Calculated results with some random noise added

h-BN, nearest-neighbor pair of a H interstitial and C replacing a B atom / approximate HSE06 / transition level above valence band (+2/0): 1.66 eV
HfO2 (Pca21), complex of a C atom occupying an O site and Zr at a Hf site / approximate HSE06 / neutral complex dissociation energy: -0.02 eV
4H-SiC (P63mc), nearest-neighbour configuration of one F atom in place of a host C atom and substitutional Ti on the Si site / approximate HSE06 / binding energy at E_F = the valence band's top: 0.81 eV
wurtzite AlN (P63mc), S at a N site paired with S in place of one N atom / approximate HSE06 / binding energy for S_N(0) + S_N(0) + e⁻ → S_N–S_N(-1): 0.19 eV
corundum (Al2O3), one C atom in place of a host O atom directly beside one Zr atom in place of a host Al atom / approximate HSE06 (remark: C_O–Zr_Al(-2) is lower with its parts further apart; C_O–Zr_Al(-2) has rearranged away from the named sites; the host may rearrange around C_O–Zr_Al(-2)) / location of ε(-1/-2) above the valence band edge: 7.97 eV
zinc-blende GaAs, Be_Ga with a neighbouring V_Ga [-4] / approximate HSE06 (remark: The guest and the vacancy have formal charges of one sign, so they may repel, and be kept together only by the definition) / migration barrier (in all three dimensions): 1.67 eV
silicon, interstitial Fe atom directly beside the B_Si substitutional defect / approximate HSE06 / stabilization energy of the pair in B_Si(-1) + Fe_i(+1) → B_Si–Fe_i(0): 0.6 eV
cassiterite (SnO2), N on the O site beside a F_O substitution / approximate HSE06 / energy of the +1/0 transition above the valence band top: 1.97 eV
alpha-quartz SiO2 (P3221), C_Si-C_Si complex / approximate HSE06 (remark: C_Si–C_Si(0) may not be converged) / complex binding energy for total charge 0: -0.25 eV
CaF2 (Fm-3m), V_Ca-H_i complex / approximate HSE06 (remark: the host may rearrange around v_Ca–H_i(+1)) / +1/0 ionization level above the VBM: 1.62 eV
bixbyite In2O3, Be substituting for In / approximate HSE06 (remark: the host may rearrange around Be_In(+1)) / +1/0 level, VBM-referenced: 0.35 eV
beta-Ga2O3 (C2/m), S_O-Si_Ga complex / approximate HSE06 / transition level above valence band (+3/+1): 0.87 eV
zinc-blende CdTe (F-43m), As on Te's site next to Cl on Te's site / approximate HSE06 / binding energy (positive if they attract) (Fermi level at mid-gap): 0.44 eV
wurtzite GaN (P63mc), gallium interstitial / approximate HSE06 / transition level above valence band (+3/+2): 1.55 eV